Machine-learning estimates, not calculations

Formula	Case	Method	Remark	Transition level below conduction band (0/-1) [eV]
quartz-type GeO₂	Mn at an interstitial site paired with vanadium at an interstitial site	estimated HSE06 hybrid DFT	shallow levels aren't counted	0.06